Estimates from a network trained on simulations for known or invented materials (not first-principles results).

[ML-r²SCAN] In(O2)2Br in Cm: density = 4.42 g/cm³
[ML-r2SCAN+rVV10] LuScSiO₅ in #14: density = 5.77 g/cm³
[ML-HSE] ordered Hg₀.₇₅Zn₀.₂₅S in #121: density = 6.78 g/cm³
[ML-r²SCAN] CoMg₈ in #139: density = 2.28 g/cm³